{"formula": "amorphous Sc64Al36 oxide", "xc": "ML-r²SCAN+rVV10", "remark": "a learned potential made the glass", "mass density ρm [g/cm³]": 3.60}
{"formula": "amorphous Ge40Te38P22 oxide", "xc": "ML-r²SCAN+rVV10", "remark": "a learned potential made the glass", "mass density ρm [g/cm³]": 4.43}
{"formula": "amorphous Ni0.64Ir0.28Ti0.08", "xc": "ML-r2SCAN", "remark": "a learned potential made the glass", "mass density ρm [g/cm³]": 13.01}
{"formula": "amorphous Si97Al3 oxynitride with 43% N", "xc": "ML-r²SCAN+rVV10", "remark": "a learned potential made the glass", "mass density ρm [g/cm³]": 2.67}
{"formula": "amorphous silicon boron aluminum oxynitride (Si0.63B0.27Al0.1O1.105N0.473)", "xc": "ML-r²SCAN+rVV10", "remark": "a learned potential made the glass", "mass density ρm [g/cm³]": 2.39}
{"formula": "amorphous S0.45Sn0.39Ti0.16", "xc": "ML-r²SCAN+rVV10", "remark": "a learned potential made the glass", "mass density ρm [g/cm³]": 4.45}
{"formula": "amorphous zinc indium gallium oxide (In/(Zn+In+Ga) = 0.32, Ga/(Zn+In+Ga) = 0.26)", "xc": "ML-r²SCAN+rVV10", "remark": "a learned potential made the glass", "mass density ρm [g/cm³]": 5.96}
{"formula": "amorphous Se0.56La0.3In0.14", "xc": "ML-r²SCAN+rVV10", "remark": "a learned potential made the glass", "mass density ρm [g/cm³]": 5.81}
{"formula": "amorphous Se0.38Te0.34As0.28", "xc": "ML-r²SCAN+rVV10", "remark": "a learned potential made the glass", "mass density ρm [g/cm³]": 4.95}
{"formula": "amorphous Ge0.54Se0.24Te0.22", "xc": "ML-r²SCAN+rVV10", "remark": "a learned potential made the glass", "mass density ρm [g/cm³]": 5.17}
{"formula": "amorphous Se0.48S0.2Te0.18Ge0.14", "xc": "ML-r²SCAN+rVV10", "remark": "a learned potential made the glass", "mass density ρm [g/cm³]": 4.17}
{"formula": "amorphous Ge12Sb9Se79", "xc": "ML-r²SCAN+rVV10", "remark": "a learned potential made the glass", "mass density ρm [g/cm³]": 4.43}
{"formula": "amorphous Fe oxynitride with 46% N", "xc": "ML-r²SCAN+rVV10", "remark": "a learned potential made the glass", "mass density ρm [g/cm³]": 5.36}
{"formula": "amorphous Ti0.69La0.26Ta0.05O1.9", "xc": "ML-r²SCAN+rVV10", "remark": "a learned potential made the glass", "mass density ρm [g/cm³]": 4.95}
{"formula": "amorphous boron silicon aluminum oxynitride (B0.57Si0.3Al0.13O0.86N0.527)", "xc": "ML-r²SCAN+rVV10", "remark": "a learned potential made the glass", "mass density ρm [g/cm³]": 2.25}
{"formula": "amorphous Ta0.56Ti0.32Y0.12O2.22", "xc": "ML-r²SCAN+rVV10", "remark": "a learned potential made the glass", "mass density ρm [g/cm³]": 6.48}
{"formula": "amorphous W0.69Ti0.31O2.69", "xc": "ML-r²SCAN+rVV10", "remark": "a learned potential made the glass", "mass density ρm [g/cm³]": 5.07}
{"formula": "amorphous As39Te47S14", "xc": "ML-r²SCAN+rVV10", "remark": "a learned potential made the glass", "mass density ρm [g/cm³]": 4.99}
{"formula": "amorphous Ge0.41Si0.29La0.3O1.85", "xc": "ML-r²SCAN+rVV10", "remark": "a learned potential made the glass", "mass density ρm [g/cm³]": 4.45}
{"formula": "amorphous Fe0.59Co0.2Ba0.16Hf0.05", "xc": "ML-r2SCAN", "remark": "a learned potential made the glass", "mass density ρm [g/cm³]": 6.88}
{"formula": "amorphous In61Te35La4 oxide", "xc": "ML-r²SCAN+rVV10", "remark": "a learned potential made the glass", "mass density ρm [g/cm³]": 6.31}
{"formula": "amorphous Co68Al27Mo5", "xc": "ML-r2SCAN", "remark": "a learned potential made the glass", "mass density ρm [g/cm³]": 7.30}
{"formula": "amorphous Ti0.65Y0.31Ta0.04O1.86", "xc": "ML-r²SCAN+rVV10", "remark": "a learned potential made the glass", "mass density ρm [g/cm³]": 4.62}
{"formula": "amorphous Fe0.71Ti0.12Co0.09Si0.08", "xc": "ML-r2SCAN", "remark": "a learned potential made the glass", "mass density ρm [g/cm³]": 7.10}
{"formula": "amorphous Ti0.44Zr0.2B0.19Fe0.17", "xc": "ML-r2SCAN", "remark": "a learned potential made the glass", "mass density ρm [g/cm³]": 5.60}
{"formula": "amorphous Te0.41Ge0.4As0.13Sb0.06", "xc": "ML-r²SCAN+rVV10", "remark": "a learned potential made the glass", "mass density ρm [g/cm³]": 5.45}
{"formula": "amorphous YBiOx (Y:Bi = 70:30)", "xc": "ML-r²SCAN+rVV10", "remark": "a learned potential made the glass", "mass density ρm [g/cm³]": 6.33}
{"formula": "amorphous La89Hf11 oxide", "xc": "ML-r²SCAN+rVV10", "remark": "a learned potential made the glass", "mass density ρm [g/cm³]": 6.56}
{"formula": "amorphous TiGeOx (Ti:Ge = 84:16)", "xc": "ML-r²SCAN+rVV10", "remark": "a learned potential made the glass", "mass density ρm [g/cm³]": 3.95}
{"formula": "amorphous Fe0.52Cr0.39B0.09", "xc": "ML-r2SCAN", "remark": "a learned potential made the glass", "mass density ρm [g/cm³]": 7.08}
{"formula": "amorphous Zn72Ga20In8 oxide", "xc": "ML-r²SCAN+rVV10", "remark": "a learned potential made the glass", "mass density ρm [g/cm³]": 5.58}
{"formula": "amorphous Nb0.76Si0.24Ox", "xc": "ML-r²SCAN+rVV10", "remark": "a learned potential made the glass", "mass density ρm [g/cm³]": 3.67}